Estimates, from a fitted model

Columns: ML-estimated formation enthalpy [eV atom⁻¹]; ML-estimated T_m [K]; ML-estimated volume per atom V₀ [Å³]; ML-estimated shear modulus [GPa]; ML-estimated Debye temperature Θ_D [K]
Al2Cd2O5 -2.46 1767 11.57 53 442
Ag5AsRb2S5 -0.49 926 24.0 11.1 165
GdNdO3 -3.76 2445 14.96 68 393
Cl2H2OZn -1.26 486 16.29 9.8 238
R-3 Li18Al2Se3O21 -2.17 1239 9.59 44.1 604
Cl22Cs6CuRb5Y3 -2.29 923 34.4 7.8 161
I4/mmm Hf4Zr -0.05 2166 22.5 48.7 227
La3C2 -0.37 1594 25.1 20.5 202
R-3c CoAsO3 -1.43 1294 11.87 45.3 420
Cl2HgO6 -0.18 385 15.77 8.1 170
F2O2RbV -2.72 755 15.92 15.9 271
Pmmn AlClSe -1.43 875 25.6 11.5 206
Pbcn CaK2O2 -2.08 1351 18.83 23.7 377
nitrogen pentachloride 0.12 221 24.5 4.31 162
C2Cr2Gd6O17Re3 -2.66 1795 12.55 60 372
Fe2Li4O5 -2.00 1365 9.20 59 593